Machine-learning estimates, not calculations

ML-HSE06 run on polar orthorhombic HfO2, Re at a site normally held by Hf next to one Zr atom in place of a host Hf atom (remark: shallow levels aren't counted) finished: (0/-1) level measured from the valence band maximum = 4.61 eV
ML-estimated HSE06 run on ZrO2, diffusing Pd interstitials [+3], monoclinic finished: energy barrier for diffusion (excluding formation) = 3.25 eV
ML-HSE06 run on SiC (P63mc), Bi_Si–V_Si complex with charge -1, 4H finished: migration barrier = 4.55 eV